| Crystal | Space group | System | Functional | Remark | Result |
|---|---|---|---|---|---|
| orthorhombic tin(II) oxide carbodiimide (Sn<sub>2</sub>O(CN<sub>2</sub>)) | Pccn | Sc<sub>Sn</sub> center | ML-r²SCAN with HSE06 band edges | further charges may be stable | acceptor level (0/-1) above E<sub>v</sub> 1.77 eV |
| Rb2SrO2 | R-3m | - | ML-r²SCAN+rVV10 | - | hole effective mass m<sub>h</sub>* 3.4 m₀ |